# Values estimated by a neural network for possibly hypothetical materials (not calculations)

ML-r²SCAN with HSE06 band edges predicts that Ga on Sb's site in SrGaSbO5 [P-1] (in the growth that favours it most) (remark: further charges may be stable) has a ΔEf(q = +1) with the Fermi energy at the VBM of 2.46 eV. ML-r²SCAN+U predicts that Gd4CaSb3O12 [P-1] has a Poisson's coefficient ν of 0.299.